Rough figures, taken from calculations and perturbed at random.

If approximate r²SCAN+rVV10 with HSE06 band edges is used for the 2D heterostructure MoSe2/ZrS2, the resulting conduction-band edge of MoSe2 above that of ZrS2 is about 1.4 eV.
Our approximate r²SCAN+rVV10 with HSE06 band edges estimate of the valence-band edge of Mo0.5W0.5Te2 above that of HfSe2 for the 2D heterostructure HfSe2/MoxW1−xTe2 (x = 0.5) (remark: this method failed a lab check: barrier for holes) is 1.27 eV.
With approximate r2SCAN, the solute-vacancy binding energy (positive = attractive) for In migration by the vacancy mechanism in Rh (Fm-3m, fcc, on Rh's site, paired with a vacancy of Rh) is 0.26 eV.
Q: What is the approximate r²SCAN+rVV10 with HSE06 band edges conduction-band edge of TiO2 above that of ZnPtF6 for TiO2(100) (P42/mnm) grown on ZnPtF6(11-20) (R-3)? A: about 0.4 eV.
Within the approximate r2SCAN approximation, the migration barrier for 3D diffusion for He migration by the interstitial mechanism in ZrN (Fm-3m, rock-salt) takes the value about 1.02 eV.
